Estimates from a network trained on simulations for real and hypothetical materials (not calculations)

When triclinic Mg7Sc2HgB14S32 in P1 is calculated with ML-r2SCAN, the phonon contribution to the Helmholtz free energy (T = 200 K) is 53.0 meV atom⁻¹.
We ran ML-r2SCAN on monoclinic La4CuAl3O12 in C2/c and found that its phonon contribution to the Helmholtz free energy (T = 200 K) is 56.3 meV atom⁻¹.
We ran ML-r2SCAN+rVV10 on tetragonal CuSrZn2Se4 in I-42m and found that its phonon contribution to the Helmholtz free energy (T = 200 K) is -5.6 meV atom⁻¹.
We ran ML-r2SCAN on MoPtP8 in P-31c and found that its phonon contribution to the Helmholtz free energy (T = 200 K) is 44.2 meV atom⁻¹.
When orthorhombic BiPSeO6 in Cmmm is calculated with ML-r2SCAN, the phonon contribution to the Helmholtz free energy (T = 200 K) is 63.3 meV atom⁻¹.
When trigonal SrNiPdO6 in P312 is calculated with ML-r2SCAN, the phonon contribution to the Helmholtz free energy (T = 200 K) is 62.0 meV atom⁻¹.
When monoclinic Na3Li3Mg2Zn2S2O12 in C2/m is calculated with ML-r2SCAN+U, the phonon contribution to the Helmholtz free energy (T = 200 K) is 66.0 meV atom⁻¹.
When rhombohedral MgAl2F8 in R3m is calculated with ML-r2SCAN, the phonon contribution to the Helmholtz free energy (T = 200 K) is 59.6 meV atom⁻¹.
When Sc2AgZn3 in Fmmm is calculated with ML-r2SCAN, the phonon contribution to the Helmholtz free energy (T = 200 K) is 1.7 meV atom⁻¹.
We ran ML-r2SCAN on triclinic NaFe4N4 in P1 and found that its phonon contribution to the Helmholtz free energy (T = 200 K) is 50.8 meV atom⁻¹.
We ran ML-r2SCAN on monoclinic NiSr2O3 in C2/m and found that its phonon contribution to the Helmholtz free energy (T = 200 K) is 34.3 meV atom⁻¹.
When tetragonal Eu3O4 in P42/mbc is calculated with ML-r2SCAN, the phonon contribution to the Helmholtz free energy (T = 200 K) is 27.9 meV atom⁻¹.
When tetragonal Ba2Cu2SbAsF2 in P4mm is calculated with ML-r2SCAN, the phonon contribution to the Helmholtz free energy (T = 200 K) is -5.4 meV atom⁻¹.
When triclinic CuCoPtO4 in P-1 is calculated with ML-r2SCAN, the phonon contribution to the Helmholtz free energy (T = 200 K) is 61.0 meV atom⁻¹.
We ran ML-r2SCAN on rhombohedral YCoAl4Ge2 in R-3m and found that its phonon contribution to the Helmholtz free energy (T = 200 K) is 24.7 meV atom⁻¹.
When monoclinic Mg3GeAu6O14 in P21 is calculated with ML-r2SCAN, the phonon contribution to the Helmholtz free energy (T = 200 K) is 55.9 meV atom⁻¹.
When cubic Ca4AlTaO8 in Fm-3m is calculated with ML-r2SCAN, the phonon contribution to the Helmholtz free energy (T = 200 K) is 54.5 meV atom⁻¹.
We ran ML-r2SCAN on KNa5TeAs4Se12 in P-1 and found that its phonon contribution to the Helmholtz free energy (T = 200 K) is -10.1 meV atom⁻¹.
We ran ML-r2SCAN on trigonal Hf2MoC3 in P-3m1 and found that its phonon contribution to the Helmholtz free energy (T = 200 K) is 58.6 meV atom⁻¹.
When CsIn(SeO4)2 in R-3 is calculated with ML-r2SCAN, the phonon contribution to the Helmholtz free energy (T = 200 K) is 50.2 meV atom⁻¹.
When monoclinic AlSb24As7S48 in Cm is calculated with ML-r2SCAN+rVV10, the phonon contribution to the Helmholtz free energy (T = 200 K) is 7.1 meV atom⁻¹.
We ran ML-r2SCAN+U on rhombohedral NCo(SeO4)2 in R-3 and found that its phonon contribution to the Helmholtz free energy (T = 200 K) is 75.2 meV atom⁻¹.
When triclinic Pd2WO6 in P-1 is calculated with ML-r2SCAN+rVV10, the phonon contribution to the Helmholtz free energy (T = 200 K) is 59.0 meV atom⁻¹.
When orthorhombic ZrH3CsN2O in P212121 is calculated with ML-r2SCAN+rVV10, the phonon contribution to the Helmholtz free energy (T = 200 K) is 140.0 meV atom⁻¹.